Machine-learning estimates (not simulated directly):

* In0.1875Al0.6875Ga0.125N/Al0.8125Ga0.1875N on Al0.4375Ga0.5625N(0001): ML-HSE06 + SOC (remark: this method failed a lab check) conduction-band edge of Al₀.₈₁₂₅Ga₀.₁₈₇₅N above that of In₀.₁₈₇₅Al₀.₆₈₇₅Ga₀.₁₂₅N 0.9 eV
* ZnS₀.₂₅Se₀.₆₂₅Te₀.₁₂₅–InₓGa₁₋ₓAs (x = 0.3125) heterointerface, coherently strained to (001)-oriented GaAs: ML-HSE06 + SOC (remark: this method failed a lab check) conduction-band edge of In₀.₃₁₂₅Ga₀.₆₈₇₅As above that of ZnS₀.₂₅Se₀.₆₂₅Te₀.₁₂₅ -0.4 eV
* InAs–In₀.₇₅Ga₀.₂₅As₀.₅P₀.₅ heterointerface, coherently strained to (001)-oriented InAs: ML-HSE06 + SOC (remark: this method failed a lab check) conduction-band edge of In₀.₇₅Ga₀.₂₅As₀.₅P₀.₅ above that of InAs 0.2 eV
* In₀.₁₈₇₅Ga₀.₈₁₂₅As₀.₆₂₅P₀.₃₇₅–AlAs₁₋ₓSbₓ (x = 0.125) heterointerface, coherently strained to (001)-oriented GaAs: ML-HSE06 + SOC (remark: this method failed a lab check) conduction-band edge of AlAs₀.₈₇₅Sb₀.₁₂₅ above that of In₀.₁₈₇₅Ga₀.₈₁₂₅As₀.₆₂₅P₀.₃₇₅ 0.0 eV
* In0.8125Al0.1875P/In0.0625Ga0.9375Sb on AlAs0.25Sb0.75(001): ML-HSE06 + SOC (remark: this method failed a lab check) conduction-band edge of In₀.₀₆₂₅Ga₀.₉₃₇₅Sb above that of In₀.₈₁₂₅Al₀.₁₈₇₅P 0.2 eV
* InAs–In₀.₂₅Al₀.₇₅As₀.₈₁₂₅Sb₀.₁₈₇₅ heterointerface, coherently strained to (001)-oriented InAs: ML-HSE06 + SOC (remark: this method failed a lab check) conduction-band edge of In₀.₂₅Al₀.₇₅As₀.₈₁₂₅Sb₀.₁₈₇₅ above that of InAs 1.0 eV
* In0.9375Ga0.0625As/Al0.5Ga0.5As0.4375Sb0.5625 on GaSb(001): ML-HSE06 + SOC (remark: this method failed a lab check) conduction-band edge of Al₀.₅Ga₀.₅As₀.₄₃₇₅Sb₀.₅₆₂₅ above that of In₀.₉₃₇₅Ga₀.₀₆₂₅As 1.0 eV
* AlₓGa₁₋ₓN (x = 0.4375)–In₀.₁₂₅Al₀.₃₁₂₅Ga₀.₅₆₂₅N heterointerface, coherently strained to (10−10)-oriented GaN: ML-HSE06 + SOC (remark: this method failed a lab check) conduction-band edge of In₀.₁₂₅Al₀.₃₁₂₅Ga₀.₅₆₂₅N above that of Al₀.₄₃₇₅Ga₀.₅₆₂₅N -0.5 eV
* In₀.₁₈₇₅Al₀.₆₈₇₅Ga₀.₁₂₅As–Al₀.₇₅Ga₀.₂₅As₀.₅Sb₀.₅ heterointerface, coherently strained to (001)-oriented GaAs: ML-HSE06 + SOC (remark: this method failed a lab check) conduction-band edge of Al₀.₇₅Ga₀.₂₅As₀.₅Sb₀.₅ above that of In₀.₁₈₇₅Al₀.₆₈₇₅Ga₀.₁₂₅As -0.1 eV
* In0.4375Ga0.5625Sb/AlAs0.25Sb0.75 on InAs(001): ML-HSE06 + SOC (remark: this method failed a lab check) conduction-band edge of AlAs₀.₂₅Sb₀.₇₅ above that of In₀.₄₃₇₅Ga₀.₅₆₂₅Sb 0.4 eV
* InₓGa₁₋ₓN (x = 0.0625)–InₓGa₁₋ₓN (x = 0.375) heterointerface, coherently strained to (0001)-oriented Al₀.₁₈₇₅Ga₀.₈₁₂₅N: ML-HSE06 + SOC (remark: this method failed a lab check) conduction-band edge of In₀.₃₇₅Ga₀.₆₂₅N above that of In₀.₀₆₂₅Ga₀.₉₃₇₅N -0.8 eV
* InₓAl₁₋ₓP (x = 0.875)–AlₓGa₁₋ₓSb (x = 0.6875) heterointerface, coherently strained to (001)-oriented InAs₀.₃₁₂₅Sb₀.₆₈₇₅: ML-HSE06 + SOC (remark: this method failed a lab check) conduction-band edge of Al₀.₆₈₇₅Ga₀.₃₁₂₅Sb above that of In₀.₈₇₅Al₀.₁₂₅P 0.9 eV
* AlₓGa₁₋ₓAs (x = 0.125)–GaAs heterointerface, coherently strained to (110)-oriented In₀.₂₅Al₀.₇₅P: ML-HSE06 + SOC (remark: this method failed a lab check) conduction-band edge of GaAs above that of Al₀.₁₂₅Ga₀.₈₇₅As -0.1 eV
* InₓAl₁₋ₓP (x = 0.5)–ZnS₀.₇₅Se₀.₀₆₂₅Te₀.₁₈₇₅ heterointerface, coherently strained to (110)-oriented GaAs: ML-HSE06 + SOC (remark: this method failed a lab check) conduction-band edge of ZnS₀.₇₅Se₀.₀₆₂₅Te₀.₁₈₇₅ above that of In₀.₅Al₀.₅P -0.1 eV
* In₀.₀₆₂₅Al₀.₀₆₂₅Ga₀.₈₇₅As₀.₉₃₇₅Sb₀.₀₆₂₅–InₓAl₁₋ₓP (x = 0.75) heterointerface, coherently strained to (001)-oriented GaAs: ML-HSE06 + SOC (remark: this method failed a lab check) conduction-band edge of In₀.₇₅Al₀.₂₅P above that of In₀.₀₆₂₅Al₀.₀₆₂₅Ga₀.₈₇₅As₀.₉₃₇₅Sb₀.₀₆₂₅ 0.3 eV
* InₓGa₁₋ₓN (x = 0.3125)–In₀.₃₁₂₅Al₀.₂₅Ga₀.₄₃₇₅N heterointerface, coherently strained to (10−10)-oriented ZnO: ML-HSE06 + SOC (remark: this method failed a lab check) conduction-band edge of In₀.₃₁₂₅Al₀.₂₅Ga₀.₄₃₇₅N above that of In₀.₃₁₂₅Ga₀.₆₈₇₅N 0.2 eV